| Formula | Symmetry | Theory | Young modulus [GPa] |
|---|---|---|---|
| Zn7Sn2Sb2 | Fd-3m | ML-r2SCAN+rVV10 | 64 |
| Zn23O12 | Pm | ML-r2SCAN | 85 |
| Cs3AgHClF3 | I-42d | ML-r2SCAN | 23.2 |
| CaFe14Ga | Imm2 | ML-r2SCAN | 152 |